Estimates for ideal, clean interfaces

With ML-estimated r2SCAN+rVV10, we obtain for the Pd (100) [Fm-3m]/HfIr3 (100) [Pm-3m] interface a work of separation (WoS) of 5.94 J/m^2.

Calculations on R-3m MoB2(10-11) on Pnma PtSi(100) with ML-estimated r2SCAN+rVV10 yield a work of separation (WoS) of 3.76 J/m^2.

Calculations on the Nb3Sn (110) [Pm-3n]/Ta2N (10-10) [P-31m] interface with ML-estimated r2SCAN+rVV10 yield a work of separation (WoS) of 4.97 J/m^2.

Calculations on the Pd7Se2 (001) [P21/c]/TlCl (100) [Pm-3m] interface with ML-estimated r2SCAN+rVV10 (remark: this method failed a lab check: work of separation) yield a work of separation (WoS) of 0.84 J/m^2.

With ML-estimated r2SCAN+rVV10, we obtain for the LaPd3 (111) [Pm-3m]/HfTe2 (0001) [P-3m1] interface a work of separation (WoS) of 1.14 J/m^2.

Calculations on a La (111) coating on B-terminated TaB2 (0001) with ML-estimated r2SCAN+rVV10 (remark: this method has passed no lab check, and failed one on pairs that react) yield an interfacial cleavage energy of 3.77 J/m^2.

Calculations on P6/mmm NbAu2(11-20) on Cmce Bi2TeO6(010) with ML-estimated r2SCAN+rVV10 (remark: this method failed a lab check: work of separation) yield a work of separation (WoS) of 2.36 J/m^2.

Calculations on the TaO2 (110) [P42/mnm]/Ru2B3 (10-12) [P63/mmc] interface with ML-estimated r2SCAN+rVV10 yield a work of separation (WoS) of 2.53 J/m^2.